two-layer V3I8 by ML-r2SCAN+rVV10 (remark: this method failed a lab check) -> work of separation W_sep 0.226 J m-2
Cr(100) deposited on Cu2ZnSiTe4(103) by ML-r2SCAN+rVV10 with HSE06 band edges (remark: this method failed a lab check) -> Schottky barrier to the conduction band 0.64 eV
bilayer OsSSe by ML-r2SCAN+rVV10 (remark: this method failed a lab check) -> work of separation W_sep 0.441 J m-2
Ta(110)/ML ZrS2 by ML-r2SCAN+rVV10 -> work per unit area to rigidly separate the interface 3.12 J m-2
amorphous Zr55Ni45 oxide by ML-DFT-r2SCAN (remark: a learned potential made the glass) -> ε(0) 20.3
Sr3Nd4O9 in C2/c, (11-2)-oriented surface, from the bulk band edges by ML-r2SCAN+U (remark: 4f levels left out) -> ionization potential 4.66 eV
FeP2O4 in P42/mbc, (110)-oriented surface by ML-r2SCAN+U+rVV10 -> ionization potential 5.50 eV
SrLaAgTeS2 in Cmcm by ML-r2SCAN+rVV10 -> valence-band hole effective mass 0.78 m_0
Y2TiO5 in Pnma, (001)-oriented surface, from the bulk band edges by ML-DFT-HSE06 -> ionization potential 6.81 eV
YAg3PdO4 in P1, temperature: 300 by ML-r2SCAN+rVV10 -> lattice contribution to the thermal conductivity at room temperature (directional average, single isotope per element, r2SCAN + BTE) 2.85 W/m·K
Cd2ZnO3 in Imm2, (100)-oriented surface, from the bulk band edges by ML-DFT-HSE06 -> ionization potential 6.44 eV
PtNi2Sn in Fm-3m by ML-DFT-r2SCAN -> ρ(300 K) 11.8 uOhm cm
Rb3GaF6 in P21/c, (010)-oriented surface, from the bulk band edges by ML-DFT-HSE06 -> ionization potential 9.14 eV
Ca4CdS5 in I-4m2, cadmium-on-sulfur antisite by ML-DFT-HSE06 (remark: further charges may be stable) -> ε(0/−) − E_v 3.32 eV
SrPdO3 in Pnma, oxygen self-interstitial by an ML model of the study of a defect (r2SCAN, against HSE06's band edges) (remark: further charges may be stable) -> E_form (mid-gap Fermi level, growth conditions favoring the defect) 2.50 eV
PrFeO4 in I-42d, (100)-oriented surface by ML-r2SCAN+U -> surface energy γ 0.59 J m-2
Al-ended LiAlO2(101)/Pb(001) interface by ML-r2SCAN+rVV10 with HSE06 band edges -> Schottky barrier to the conduction band 2.97 eV
Mg3P2(110) with a KCl(100) overlayer by ML-r2SCAN+rVV10 with HSE06 band edges -> valence band lineup (film measured from the substrate) -3.68 eV
SrMg(100)/BaSe3(001) by ML-r2SCAN+rVV10 (remark: this method failed a lab check) -> W_sep 2.99 J m-2
Ta3VN4 in P-6m2 by ML-DFT-r2SCAN -> bulk elastic modulus 342 GPa
PbTe(100) with an As2Te3(201) overlayer by ML-r2SCAN+rVV10 with HSE06 band edges -> valence band lineup (film measured from the substrate) -0.29 eV
NbP(001)/AlSb(100) by ML-r2SCAN+rVV10 (remark: this method failed a lab check) -> W_sep 2.86 J m-2
Ta2Nb2Mn in P21 by ML-DFT-r2SCAN -> shear modulus 62 GPa
non-crystalline 72.4Y2O3-27.6HfO2 (mol%) by ML-DFT-r2SCAN (remark: a learned potential made the glass) -> ε(0) 18.8